ML estimates for real and hypothetical materials (not calculations):

When SeMoO6 [P3] is calculated with ML-r2SCAN+U, the predicted band gap E_g is 2.19 eV.

When the (111) facet of Lu2WN4 [Fddd] is calculated with ML-r2SCAN, the VBM depth below vacuum is 3.69 eV.

When MgCd3Mo4Pt4O24 [Cc] is calculated with ML-HSE06, the predicted band gap E_g is 2.77 eV.

We ran ML-r2SCAN on amorphous SiO2/HfO2 with an oxide layer of B, at 10.9×10¹⁴ cations/cm² (remark: a learned potential made the glass; this method failed a lab check; the HfO2 is largely crystalline) and found that its ΔV_T is -0.140 V.

When CaCd5P4 [P21/c] is calculated with ML-r2SCAN, the bulk modulus K is 59 GPa.

We ran ML-HSE06 on Cu2Ag3Ge [Cmmm] and found that its predicted band gap E_g is 0.00 eV.

We ran ML-r2SCAN+rVV10 on La4HgTe3 [Cmmm] and found that its predicted band gap E_g is 0.00 eV.

When La2F3Au2 [C2/m] is calculated with ML-r2SCAN, the plasma energy is 2.86 eV.

When Sr2Hg(AsO4)2 [P21/c] is calculated with ML-HSE06, the optical permittivity ε_opt is 3.08.

When dilute-limit Ru incorporation in Pd is calculated with ML-r2SCAN, the dissolution energy from the elemental solute is 0.49 eV.

When KFe(CrO4)2 [C2/m] is calculated with ML-r2SCAN+U (remark: without LO-TO splitting), the highest Γ-point phonon frequency is 1023 1/cm.

We ran ML-r2SCAN on Hf0.43Ti0.38Ta0.19O2.095 glass (remark: a learned potential made the glass) and found that its static dielectric constant is 22.1.